Properties predicted by machine learning for real and hypothetical materials (not first-principles results)

[ML-DFT (r2SCAN)] monoclinic Zn3Rh4Fe2 in C2/m, Rh_Zn + Zn_Rh antisite pair, charge: 0: energy to exchange two nearby atoms = 0.36 eV
[ML-hybrid DFT (HSE06)] monoclinic Rb3AsS3 in C2/c: estimated band gap = 3.21 eV
[ML-hybrid DFT (HSE06)] hexagonal FeLiBO3 in P63: electronic permittivity = 3.10
[ML-DFT (r2SCAN)] Mn solute in hcp Co at 800 K: free energy of segregation to grain boundaries = -0.22 eV
[ML-DFT (r2SCAN)] triclinic SnScB in P1: formation energy = -0.57 eV/atom
[ML-hybrid DFT (HSE06)] K3V3As2O14 in I-42d: electronic permittivity = 2.83
[ML-r2SCAN+rVV10 with HSE06 band edges] cesium(110) [Im-3m]/silver bromide (100) [Fm-3m] interface (remark: this method failed a lab check): electron barrier = -0.08 eV
[ML-RPBE] monoclinic Mn2HgTe3 in Cc, (0 1 0) surface: adsorption energy of O by RPBE = 1.33 eV
[ML-DD-RSH-CAM] kieserite (MgSO4·H2O), Mg-site Al (AlMg) (remark: further charges may be stable): transition level above valence band (+1/0) = 8.13 eV
[ML-r2SCAN+rVV10] orthorhombic CrNi2S4 in Imma: formation energy = -0.65 eV/atom
[ML-DFT (r2SCAN)] cubic CdCu4Er in F-43m (remark: 4f levels left out): estimated band gap = 0.00 eV
[ML-r2SCAN+U] Cu5Co13O24 in I-4m2: shear modulus = 89 GPa